Surrogate-model predictions for real and hypothetical materials:

ML-RPBE run on Pt6Ge3As (#5), (100) facet finished: adsorption energy of S by RPBE = -0.30 eV
ML-RPBE run on TiAgGa2 (P4/mmm), (210) surface finished: adsorption energy of H by RPBE = -0.18 eV
an ML model of the study of adsorption in HSE06+D4 (starting from r2SCAN's structures) run on CoSi (Pm-3m), (110) surface finished: adsorption energy of CO by HSE06+D4 = -1.51 eV
ML-RPBE run on Ru2GaMg5La6 (#139), (103) facet finished: adsorption energy of OH by RPBE = -1.96 eV